A machine-learned model estimated all of the following values to approximate the stated functional; they are not calculations or measurements. Some random noise has been added.

As for one Zn atom in an interstitial position next to substitutional Ag on the Sn site in SnO (P4/nmm), the pairing energy (isolated neutral defects minus neutral pair, positive if bound) with estimated HSE06 comes out at 1.83 eV.
Question: For the first-neighbour pair formed by the Zn vacancy and Mo on the Zn sublattice in ZnS (F-43m), what is the pair binding energy (neutral charge states, negative if unbound) in estimated HSE06? Answer: about 3.8 eV.
The estimated HSE06 functional places the complex binding energy (sum of the two neutral formation energies minus that of the neutral pair) for one Au atom in place of a host Cu atom paired with Re at a site normally held by Cu at nearest-neighbour distance in cuprite Cu2O at about 1.4 eV.
[estimated HSE06] The defect-pair binding energy for a complex of the As_F substitutional defect and interstitial vanadium at nearest-neighbour separation in fluorite CaF2 (remark: all defects neutral) is 5.24 eV.
This section concerns the first-neighbour pair formed by substitutional Ru on the B site and a vacancy on the N sublattice in bulk hexagonal BN, whose binding energy (neutral pair relative to its separate neutral parts, positive if bound) in estimated HSE06 is about 4.7 eV.
Within the estimated HSE06 approximation, the association energy (energy released on pairing, with all species neutral) for a single As atom replacing Te immediately neighbouring vanadium at an interstitial site in ZnTe (F-43m) takes the value 2.3 eV.
